Surrogate-model predictions

| compound | theory | remark | work of separation (WoS) [J/m^2] |
|---|---|---|---|
| Pm-3n Nb3Au (100) covered by Pm-3m LuMg (100) | ML-estimated r²SCAN+rVV10 | - | 3.49 |
| C2/c Li3TaO4 (001) covered by F-43m TiNiSn (100) | ML-estimated r²SCAN+rVV10 | - | 1.25 |
| P-3m1 La2O2Se (01-11) covered by P4/mmm Sr2Nb5O9 (001) | ML-estimated r²SCAN+rVV10 | this method failed a lab check: work of separation | 1.24 |
| Fm-3m Au(100) on Pm-3m TiIr3(111) | ML-estimated r²SCAN+rVV10 | - | 3.27 |
| P-4m2 AlInAs2 (001) [zincblende (100)] covered by P6/mmm YB2 (11-20) | ML-estimated r²SCAN+rVV10 | this method failed a lab check: work of separation | 2.06 |
| Fd-3m LaRu2 (111) covered by P63/mmc Dy (10-10) | ML-estimated r²SCAN+rVV10 | - | 2.74 |
| P63/mmc Ti2AlN(0001) on P63mc ZnS(0001)A [4H polytype] | ML-estimated r²SCAN+rVV10 | this method failed a lab check: work of separation | 2.24 |
| P-6m2 TaN (10-10) covered by Fm-3m VN (100) | ML-estimated r²SCAN+rVV10 | - | 3.19 |
| Cmcm YSi (010) covered by Pnma Pt3Ge2 (100) | ML-estimated r²SCAN+rVV10 | - | 3.52 |
| Fddd TiSi2(111) on Pnnm Pd2B(101) | ML-estimated r²SCAN+rVV10 | - | 2.67 |
| P21212 Pd7Se4 (100) covered by Fm-3m Ir (100) | ML-estimated r²SCAN+rVV10 | - | 3.48 |
| Fm-3m PbTe (100) covered by P63/mmc Nb2AlC (10-10) | ML-estimated r²SCAN+rVV10 | this method failed a lab check: work of separation | 1.31 |